Throughout this document, values are a machine-learned model's estimates of what the named functional would produce, not calculations or measurements. Some random noise has been added.

For P occupying one Al site with In on the Al sublattice as its nearest neighbour in Al2O3 (R-3c), the defect binding energy (pair and separate parts all uncharged, positive means bound) expected from surrogate HSE06 is 1.2 eV.
Our surrogate r2SCAN estimate of the interface segregation energy (lowest-energy interface site minus semiconductor bulk site) for the Sc_i defect at the SrSi/Si(110) interface (remark: an idealized interface) is about -1.3 eV.
According to surrogate HSE06, the neutral-pair binding energy (positive when the pair is more stable than its separate neutral parts) for Be at a site normally held by Ga and the Pd-on-Ga substitution side by side in zinc-blende GaSb equals 0.4 eV.
For C on a host lattice site at the junction of amorphous TaYO4 and Si(001) (remark: an idealized interface; a learned potential made the glass), the interface segregation energy (lowest-energy interface site minus semiconductor bulk site) expected from surrogate r2SCAN is -1.1 eV.
Question: For the Fe(110)/MoB(112) (α-MoB structure) interface with N at 6.1 atoms per nm² (remark: not checked against measurements), what is the relaxed work of separation (impurity left on the energetically preferred surface) in surrogate r2SCAN? Answer: 3.24 J/m².
Surrogate r2SCAN predicts the bulk-to-interface segregation energy for one Bi atom in place of a host Si atom at the Zn/SiGe(110) interface (remark: an idealized interface) to be about -1.5 eV.
Evaluating the film-substrate work of separation (including relaxation, with the impurity remaining on the surface where it is more stable) for the interface between Ir(001) and scheelite-type LiYF4(112) containing F at 0.92 monolayer coverage (remark: this method failed a lab check: a work of adhesion's change between two substrates) with surrogate r2SCAN+rVV10 gives about 0.7 J/m².
In the surrogate HSE06 description of a single F interstitial and substitutional Zr in adjacent positions in the germanium lattice, the complex binding energy (sum of the two neutral formation energies minus that of the neutral pair) is 2.05 eV.
Turning to Sb(0001) in contact with La2O3(0001) (A-type sesquioxide structure) across an interface containing S at a coverage of 2.29 ML (remark: not checked against measurements), the surrogate r2SCAN impurity-modified work of separation amounts to 0.0 J/m2.
The predicted separation energy per unit area (after relaxation, impurity kept on the side that minimizes the energy) for the interface between RuAl(110) and NaCl(110) (rock salt structure) containing 8.2 atoms of F per square nanometre (remark: not checked against measurements), using surrogate r2SCAN, is about 0.1 J/m².
Surrogate HSE06 puts the defect-pair binding energy for a pair of adjacent defects in Ge (Fd-3m) comprising one S atom in an interstitial position and Ti at an interstitial site (remark: all defects neutral) at 0.9 eV.
